Machine-learning estimates, not calculations

## R-3m Y2C(0001) on P42/mnm TaO2(110)
surrogate r2SCAN+rVV10 results
work of separation per unit area: 2.44 J/m²

## cubic NdZn (110) on top of orthorhombic Cu3Al (100)
surrogate r2SCAN+rVV10 results
work of separation per unit area: 2.48 J/m²

## cubic ScB12 (111) on top of tetragonal MoSi2 (110)
surrogate r2SCAN+rVV10 results
work of separation per unit area: 4.23 J/m²

## hexagonal Cr2AlC (0001) on top of rhombohedral NaTlO2 (10-14)
surrogate r2SCAN+rVV10 results
remark: this method failed a lab check: work of separation
work of separation per unit area: 3.84 J/m²

## cubic PrB6 (111) on top of rhombohedral NaNO3 (0001)
surrogate r2SCAN+rVV10 results
remark: this method failed a lab check: work of separation
work of separation per unit area: 0.78 J/m²

## Ta (110)/ZnO (10−10)
surrogate r2SCAN+rVV10 results
remark: this method failed a lab check: a work of adhesion's change between two substrates
interface separation energy: 2.77 J/m²

## cubic TlBr (110) on top of cubic ZnCr2O4 (100)
surrogate r2SCAN+rVV10 results
work of separation per unit area: 0.99 J/m²

## Fm-3m Al(100) on F-43m TiNiSn(110)
surrogate r2SCAN+rVV10 results
remark: this method failed a lab check: work of separation
work of separation per unit area: 2.79 J/m²

## tetragonal Hf2Si (211) on top of rhombohedral Bi (01-12)
surrogate r2SCAN+rVV10 results
work of separation per unit area: 1.93 J/m²

## cubic Fe (100) on top of tetragonal Pd4S (100)
surrogate r2SCAN+rVV10 results
work of separation per unit area: 3.3 J/m²

## Fm-3m Au(110) on Im-3m Ra(110)
surrogate r2SCAN+rVV10 results
work of separation per unit area: 2.39 J/m²

## tetragonal Cu2ZnSnS4 (001) on top of tetragonal SmSF (001)
surrogate r2SCAN+rVV10 results
work of separation per unit area: 0.73 J/m²